1. Ba2Sr2As2O (space group P321), at 300 K: ML-r2SCAN meta-GGA heat capacity weighted anharmonic linewidth percent of frequency 3.93
2. NiPt(CO)6 (space group Fm-3m, #225), at T = 300 K: ML-r2SCAN meta-GGA heat capacity weighted anharmonic linewidth percent of frequency 5.43
3. CaU2O2Cl10 (space group P-1, #2), at T = 300 K: ML-r²SCAN+U heat capacity weighted anharmonic linewidth percent of frequency 6.32
4. LaGa2O4Cl (space group P-1, #2), at T = 300 K: ML-r2SCAN meta-GGA heat capacity weighted anharmonic linewidth percent of frequency 3.01
5. Sr2MnZrO6 (space group Fm-3m, #225), at T = 300 K: ML-r²SCAN+U heat capacity weighted anharmonic linewidth percent of frequency 2.28
6. Sc4P2S3 (space group C2/m), at 300 K: ML-r2SCAN meta-GGA heat capacity weighted anharmonic linewidth percent of frequency 0.88
7. In2SCl4 (space group I41/amd, #141), at T = 300 K: ML-r²SCAN+rVV10 heat capacity weighted anharmonic linewidth percent of frequency 5.03
8. AcAgTeSe (space group R-3m, #166), at T = 300 K: ML-r²SCAN+rVV10 heat capacity weighted anharmonic linewidth percent of frequency 5.43
9. GdHf3SiS6O3 (space group Cm, #8), at T = 300 K: ML-r²SCAN+rVV10 heat capacity weighted anharmonic linewidth percent of frequency 1.74
10. double perovskite Ca3TeO6, at T = 300 K: ML-r2SCAN meta-GGA heat capacity weighted anharmonic linewidth percent of frequency 2.81
11. NaHoSiS4 (space group P212121, #19), at T = 300 K: ML-r²SCAN+rVV10 heat capacity weighted anharmonic linewidth percent of frequency 4.11
12. InGaSe3 (space group Cmc21), at 300 K: ML-r²SCAN+rVV10 heat capacity weighted anharmonic linewidth percent of frequency 2.02
13. cubic LiI, at T = 300 K: ML-r²SCAN+rVV10 heat capacity weighted anharmonic linewidth percent of frequency 7.90
14. HfMg6SnO10 (space group Cc, #9), at T = 300 K: ML-r2SCAN meta-GGA heat capacity weighted anharmonic linewidth percent of frequency 1.75
15. CdAl2Br8 (space group Pc), at 300 K: ML-r²SCAN+rVV10 heat capacity weighted anharmonic linewidth percent of frequency 5.16
16. Li2FeGeSe4 (space group I-42m), at 300 K: ML-r2SCAN meta-GGA heat capacity weighted anharmonic linewidth percent of frequency 1.30
17. ScSiTe3 (space group P-31m, #162), at T = 300 K: ML-r²SCAN+rVV10 heat capacity weighted anharmonic linewidth percent of frequency 0.97
18. MgAl2SiP4 (space group I-42m, #121), at T = 300 K: ML-r²SCAN+rVV10 heat capacity weighted anharmonic linewidth percent of frequency 0.36
19. Ba3HfCo2O9 (space group C2, #5), at T = 300 K: ML-r²SCAN+U heat capacity weighted anharmonic linewidth percent of frequency 1.90
20. BiGaSc2S6 (space group P21/m, #11), at T = 300 K: ML-r2SCAN meta-GGA heat capacity weighted anharmonic linewidth percent of frequency 1.85
21. Al2TeSe4 (space group I4/m, #87), at T = 300 K: ML-r2SCAN meta-GGA heat capacity weighted anharmonic linewidth percent of frequency 1.28
22. K4BaP2 (space group R-3m), at 300 K: ML-r²SCAN+rVV10 heat capacity weighted anharmonic linewidth percent of frequency 5.13
23. ZnFe3(Sb2O7)2 (space group P21/c), at 300 K: ML-r²SCAN+U heat capacity weighted anharmonic linewidth percent of frequency 2.47
24. Ba9Te2Se3S4 (space group P1), at 300 K: ML-r²SCAN+rVV10 heat capacity weighted anharmonic linewidth percent of frequency 1.98